Estimated by a model fitted to DFT

formula  space group  case  functional  remark  result
m-zirconia  -  pair made of beryllium replacing zirconium and hafnium replacing zirconium  ML-estimated hybrid DFT (HSE06)  -  binding energy (positive if they attract) (between neutral defects) 0.09 eV
monoclinic gallium oxide  -  pair made of carbon replacing oxygen and phosphorus replacing oxygen  ML-estimated hybrid DFT (HSE06)  -  binding energy (positive if they attract) (C_O(+4) + P_O(+1) → C_O–P_O(+5)) -0.15 eV
4H-silicon carbide  -  pair made of tellurium replacing carbon and titanium replacing silicon  ML-hybrid DFT (HSE06)  -  binding energy (positive if they attract) (between neutral defects) 1.15 eV
wurtzite zinc oxide  -  pair made of boron replacing zinc and nitrogen replacing oxygen  ML-estimated hybrid DFT (HSE06)  shallow levels aren't counted  transition level above valence band (+4/+3) 0.41 eV
bulk 2H-tungsten disulfide  P6$_{3}$/mmc  P$_\text{i}$ diffusion, q=+1  ML-estimated DFT (r2SCAN)  -  migration barrier 1.01 eV
rhombohedral yttrium oxyfluoride  R-3m  Ru$_\text{i}$ diffusion, q=+2  ML-hybrid DFT (HSE06)  -  migration barrier 2.4 eV
B3 aluminum arsenide  -  pair made of chlorine replacing arsenic and oxygen replacing arsenic  ML-estimated hybrid DFT (HSE06)  shallow levels aren't counted  transition level above valence band (+1/0) 1.71 eV
boron nitride (BN)  F-43m  pair made of magnesium replacing boron and an interstitial nickel atom  ML-hybrid DFT (HSE06)  -  binding energy (positive if they attract) (Mg_B(-1) + Ni_i(+1) → Mg_B–Ni_i(0)) 1.56 eV
rutile tin dioxide  P4$_{2}$/mnm  pair made of lanthanum replacing tin and phosphorus replacing oxygen  surrogate hybrid DFT (HSE06)  shallow levels aren't counted  transition level above valence band (+4/+2) 1.6 eV
zircon-type ZrSiO$_{4}$  I4$_{1}$/amd  In$_\text{i}$ diffusion, q=+3  estimated hybrid DFT (HSE06)  -  migration barrier 0.41 eV
wurtzite gallium nitride  P6$_{3}$mc  Co$_\text{i}$ diffusion, q=+3  ML-predicted DFT (r2SCAN)  -  migration barrier 1.95 eV
baddeleyite-type hafnium oxide  -  pair made of strontium replacing hafnium and an interstitial chromium atom  ML-estimated hybrid DFT (HSE06)  shallow levels aren't counted  transition level above valence band (+2/+1) 1.43 eV
ordered zincblende SiGe  F-43m  Fe$_\text{i}$ diffusion, q=+2  estimated DFT (r2SCAN)  -  migration barrier 0.7 eV
WC-type tantalum nitride  P-6m2  vacancy-assisted diffusion of substitutional iron on nitrogen sites  ML-estimated DFT (r2SCAN)  -  migration barrier 4.83 eV
cubic gallium phosphide  -  pair made of sodium replacing gallium and an interstitial hydrogen atom  estimated hybrid DFT (HSE06)  -  binding energy (positive if they attract) (Na_Ga(-1) + H_i(+1) → Na_Ga–H_i(0)) 1.33 eV
tetragonal strontium titanate  I4/mcm  H$_\text{i}$ diffusion, q=-1  ML-DFT (r2SCAN)  -  migration barrier 0.8 eV